Surrogate-model predictions for real and hypothetical materials (not first-principles results):

When an In₀.₀₆₂₅Al₀.₅Ga₀.₄₃₇₅As/GaP₀.₆₈₇₅As₀.₃₁₂₅ heterostructure, strained to AlAs₀.₂₅P₀.₇₅ (001) is calculated with ML-HSE06 + SOC (remark: this method failed a lab check), the hole barrier from the first layer into the second is 0.18 eV.